Output of a DFT surrogate for materials that may not exist (not calculations)

Calculations on SrAg2CuF6 (space group P63) with ML-HSE yield an estimated electronic band gap of 3.70 eV.
With ML-HSE06+D3, we obtain for Cd2AsI (space group P-1) an estimated electronic band gap of 1.53 eV.
Calculations on Pt4ZnP2 (space group Pnma) with ML-HSE yield an estimated electronic band gap of 0.00 eV.
Calculations on YAg3P2 (space group P-3m1) with ML-HSE yield an estimated electronic band gap of 0.00 eV.
With ML-HSE, we obtain for Rb3H6TeO6Cl3 (space group R-3c) an estimated electronic band gap of 5.31 eV.
Calculations on U2Pa3As9P6Se40 (space group C2/c) with ML-HSE yield an estimated electronic band gap of 1.75 eV.
With ML-HSE, we obtain for Rb2CaAl2O6 (space group C2/m) an estimated electronic band gap of 4.72 eV.
With ML-HSE, we obtain for C6H6N2O8W (space group Pc) an estimated electronic band gap of 3.76 eV.
With ML-GW (G0W0@r²SCAN), we obtain for ScGaO3 (space group P63/mmc) an estimated electronic band gap of 5.32 eV.
With ML-HSE, we obtain for CdS2O3·2H2O (space group P21/c) an estimated electronic band gap of 4.77 eV.
Calculations on Ti4P3S (space group P-6m2) with ML-HSE yield an estimated electronic band gap of 0.00 eV.
Calculations on BeAl2Po4 (space group I-4) with ML-HSE yield an estimated electronic band gap of 1.66 eV.